Estimates, from a fitted model

For each compound: ML-estimated band gap [electronvolts]; ML-estimated bulk modulus [GPa]
As4Mn2O13, 2.51 140
Ti₀.₇W₀.₃S₂, 0.49 51
Sr₂Sb₂Te₃O₂, 1.09 36
TiIrBi, 1.47 140
KCuGeO₃, 2.77 46
P21/m Al3.6In2.4S7, 2.48 28
CuSb₀.₁₉Bi₀.₈₁S₂, 1.01 51
P6₃mc Al₀.₅₉Ga₀.₄₁N, 4.72 200